A fitted model's guesses (not first-principles results):

tetragonal Ca₄LaYIr₂C₅ [P4₂/mcm] by ML-r²SCAN -> lead of parallel spins over the best other order 0 meV per magnetic atom
MnNb2O4(SeO3)2 [Cmc21] by ML-r²SCAN+U -> lead of parallel spins over the best other order -2 meV per magnetic atom
triclinic La₄Y₄Mg₉Mn₃N₁₆ [P-1] by ML-r²SCAN -> lead of parallel spins over the best other order -176 meV per magnetic atom
cubic Ca₃Mg₆Os₂RuO₃ [Pm-3m] by ML-r²SCAN -> lead of parallel spins over the best other order -1 meV per magnetic atom
NdV2As2 [I4/mmm] by ML-r²SCAN (remark: 4f moments left out) -> lead of parallel spins over the best other order -75 meV per magnetic atom
NiSiO3 [R32] by ML-r²SCAN -> lead of parallel spins over the best other order -5 meV per magnetic atom
triclinic Ni₁₀Ge₃Mo₉O₄₀ [P1] by ML-r²SCAN+U -> lead of parallel spins over the best other order -7 meV per magnetic atom
monoclinic CsHf₂Mg₂VF₁₅ [Cc] by ML-r²SCAN+U -> lead of parallel spins over the best other order 0 meV per magnetic atom
monoclinic YMgCr₂ [P2/m] by ML-r²SCAN -> lead of parallel spins over the best other order -253 meV per magnetic atom
tetragonal V₈MnIn [P4/m] by ML-r²SCAN -> lead of parallel spins over the best other order -50 meV per magnetic atom
monoclinic Mg₈Zn₃CoSe₁₂ [Pm] by ML-r²SCAN+rVV10 -> lead of parallel spins over the best other order -9 meV per magnetic atom
orthorhombic Nb₂MnO₇ [Pnna] by ML-r²SCAN+U+rVV10 -> lead of parallel spins over the best other order -4 meV per magnetic atom
orthorhombic V₂CoCu₄Ni₁₉Ag₁₃Sb₃ [Amm2] by ML-r²SCAN -> lead of parallel spins over the best other order -5 meV per magnetic atom
CaVF6 [P42/mcm] by ML-r²SCAN -> lead of parallel spins over the best other order -1 meV per magnetic atom
Nd4VCo7Cu8 [P4] by ML-r²SCAN (remark: 4f moments left out) -> lead of parallel spins over the best other order -13 meV per magnetic atom
triclinic BeCrP₂O₇ [P-1] by ML-r²SCAN+U -> lead of parallel spins over the best other order -1 meV per magnetic atom
CoNiGa2 [P4/mmm] by ML-r²SCAN -> lead of parallel spins over the best other order 17 meV per magnetic atom
trigonal HoHf₁₄AlNi₁₄Ag₇ [P-3m1] by ML-r²SCAN (remark: 4f moments left out) -> lead of parallel spins over the best other order 1 meV per magnetic atom
triclinic Nd₈YFe₇O₂₄ [P-1] by ML-HSE (remark: 4f moments left out) -> lead of parallel spins over the best other order -171 meV per magnetic atom
cubic Mg₂TiMoN₆ [Fm-3m] by ML-r²SCAN -> lead of parallel spins over the best other order 0 meV per magnetic atom
orthorhombic Co₁₂Ga₄N₃ [Pmm2] by ML-r²SCAN -> lead of parallel spins over the best other order 6 meV per magnetic atom
hexagonal Ca₆FeTl₂ [P-62m] by ML-r²SCAN+rVV10 -> lead of parallel spins over the best other order -18 meV per magnetic atom
cubic Ce₃Zn₃V₄ [I-43d] by ML-r²SCAN -> lead of parallel spins over the best other order -47 meV per magnetic atom
rhombohedral LiSmMo₂O₆ [R3] by ML-HSE (remark: 4f moments left out) -> lead of parallel spins over the best other order -36 meV per magnetic atom